* Ca2Ni3Rh [R-3m, No. 166], (21-31) facet: ML-r²SCAN vacuum work function 2.98 eV
* ScZn11Ge [C2/m, No. 12], (101) facet: ML-RPBE vacuum work function 4.13 eV
* MgCu2Ge2 [I4/mmm, No. 139], (103) facet: ML-r²SCAN vacuum work function 4.47 eV
* Mn2PtAl [P4/mmm], (210) surface: ML-r²SCAN vacuum work function 4.23 eV